formula	symmetry	functional	Drude plasma frequency [eV]
Cu1 Pd6 V2	#121	ML-DFT-r2SCAN	2.75